Output of a DFT surrogate for materials that may not exist.

With ML-r²SCAN, we obtain for TiRh₄Ba₃ [P4/mmm, tetragonal] a bulk modulus B of 58 GPa.
With ML-r2SCAN+rVV10, we obtain for F-43m Li2AgSb(110) on F-43m InSb(111)A (remark: this method failed a lab check) a work of separation per unit area of 1.0 J/m2.